Estimated by a model fitted to DFT

Within ML-predicted r²SCAN+rVV10, Nb3Pt(111) [Pm-3n] grown on Cu2HgSiS4(010) [Pmn21] (remark: this method failed a lab check: work of separation) is found to have a W_sep of 2.81 J/m2.
Pt2Ge3(100) [Pnma] grown on Li2Te(110) [Fm-3m] was studied in ML-predicted r²SCAN+rVV10 (remark: this method failed a lab check: work of separation), where its W_sep equals 0.97 J/m2.
Pd7Se4(010) [P21212] grown on SrSb2O6(10-11) [P-31m] was studied in ML-predicted r²SCAN+rVV10 (remark: this method failed a lab check: work of separation), where its W_sep equals 0.93 J/m2.
Within ML-predicted r²SCAN+rVV10, NbSb2(20-1) [C2/m] grown on As(0001) [R-3m] is found to have a W_sep of 0.59 J/m2.
Pt3Sn(111)/Si2N2O(110) (sinoite structure) was studied in ML-predicted r²SCAN+rVV10 (remark: this method failed its lab check), where its W_sep equals 1.92 J/m2.
Cr(110)/LaB6(111) (calcium hexaboride structure) was studied in ML-predicted r²SCAN+rVV10 (remark: this method has passed no lab check, and failed one on pairs that react), where its W_sep equals 3.12 J/m2.
Ti5Se4(110) [I4/m] grown on RbPrSe2(10-11) [R-3m] was studied in ML-predicted r²SCAN+rVV10 (remark: this method failed a lab check: work of separation), where its W_sep equals 0.43 J/m2.
VIr3(110) [Pm-3m] grown on NiTe2(0001) [P-3m1] was studied in ML-predicted r²SCAN+rVV10, where its W_sep equals 2.57 J/m2.
Cu3Sn(001) [Pmmn] grown on Nb4AlC3(0001) [P63/mmc] was studied in ML-predicted r²SCAN+rVV10, where its W_sep equals 3.47 J/m2.
Within ML-predicted r²SCAN+rVV10, Hf2Ge(112) [I4/mcm] grown on YFeO3(110) [Pnma] (remark: this method failed a lab check: work of separation) is found to have a W_sep of 3.23 J/m2.
Fm-3m TiC(100) on Immm V3B4(110) was studied in ML-predicted r²SCAN+rVV10, where its W_sep equals 3.72 J/m2.
LuMg(100) [Pm-3m] grown on KZnF3(100) [Pm-3m] was studied in ML-predicted r²SCAN+rVV10 (remark: this method failed a lab check: work of separation), where its W_sep equals 2.93 J/m2.
Cmcm Zr3AlN(001) on Cmce Ga(100) was studied in ML-predicted r²SCAN+rVV10, where its W_sep equals 2.55 J/m2.
Within ML-predicted r²SCAN+rVV10, P4/mmm MnGa(001) on P6/mmm TiB2(0001) is found to have a W_sep of 5.67 J/m2.
Within ML-predicted r²SCAN+rVV10, TaN(11-20) [P-6m2] grown on MnTiO3(0001) [R-3] (remark: this method failed a lab check: work of separation) is found to have a W_sep of 2.32 J/m2.
Pd(111) on N-ended Ti3AlN(001) (antiperovskite structure) was studied in ML-predicted r²SCAN+rVV10 (remark: this method has passed no lab check, and failed one on pairs that react), where its W_sep equals 4.1 J/m2.
P4/mbm Hf3Ge2(100) on Im-3m V(110) was studied in ML-predicted r²SCAN+rVV10, where its W_sep equals 3.72 J/m2.
Within ML-predicted r²SCAN+rVV10, Pm-3m LaB6(111) on C2/m TaSb2(001) is found to have a W_sep of 2.4 J/m2.
Within ML-predicted r²SCAN+rVV10, NiB(010) [Cmcm] grown on SiC(110) [F-43m] (remark: this method failed a lab check: work of separation) is found to have a W_sep of 2.94 J/m2.
Within ML-predicted r²SCAN+rVV10, HfTe3(001) [P21/m] grown on Zr5Si3(10-11) [P63/mcm] is found to have a W_sep of 2.2 J/m2.
MoC(10-10) [P-6m2] grown on RuP2(101) [Pnnm] was studied in ML-predicted r²SCAN+rVV10 (remark: this method failed a lab check: work of separation), where its W_sep equals 3.54 J/m2.
NaBr(110) [Fm-3m] grown on KSmS2(10-14) [R-3m] was studied in ML-predicted r²SCAN+rVV10, where its W_sep equals 0.44 J/m2.
P-421c Pd4S(100) on P-43m Cu3VS4(110) was studied in ML-predicted r²SCAN+rVV10 (remark: this method failed a lab check: work of separation), where its W_sep equals 1.77 J/m2.
Within ML-predicted r²SCAN+rVV10, PtCoO2(0001) [R-3m] grown on Pt2Si3(0001) [P63/mmc] is found to have a W_sep of 5.22 J/m2.
Within ML-predicted r²SCAN+rVV10, Zn(0001) [P63/mmc] grown on SrTiO3(100) [Pm-3m] (remark: this method failed a lab check: work of separation) is found to have a W_sep of 0.8 J/m2.
Within ML-predicted r²SCAN+rVV10, Ag(111) [Fm-3m] grown on Zr3AlN(001) [Cmcm] is found to have a W_sep of 2.34 J/m2.
Ta2N(10-10) [P-31m] grown on Tm(10-10) [P63/mmc] was studied in ML-predicted r²SCAN+rVV10, where its W_sep equals 3.58 J/m2.
I4/mmm TaNi2(001) on P4/nmm SrTiN2(001) was studied in ML-predicted r²SCAN+rVV10 (remark: this method failed a lab check: work of separation), where its W_sep equals 1.45 J/m2.
Within ML-predicted r²SCAN+rVV10, Fm-3m HgPo(100) on P-62m Pt2Ge(10-10) is found to have a W_sep of 1.71 J/m2.
MoSe2(0001) [P63/mmc] grown on RbLuS2(0001) [R-3m] was studied in ML-predicted r²SCAN+rVV10, where its W_sep equals 0.26 J/m2.
Within ML-predicted r²SCAN+rVV10, Mn5Ge3(10-10) [P63/mcm] grown on WO3(001) [P4/nmm] (remark: this method failed a lab check: work of separation) is found to have a W_sep of 1.05 J/m2.
Within ML-predicted r²SCAN+rVV10, Na(110) on TaN-ended Ta2N(10−11) (ε-Fe2N structure) (remark: this method has passed no lab check, and failed one on pairs that react) is found to have a W_sep of 1.17 J/m2.